BaxPb1−xHfO3 (x = 0.5)/SrxPb1−xHfO3 (x = 0.5) heterojunction grown on SrHfO3(001) by an ML model of a dielectric-dependent hybrid + SOC (remark: this method failed a lab check) → Ec(Sr0.5Pb0.5HfO3) - Ec(Ba0.5Pb0.5HfO3) 0.25 eV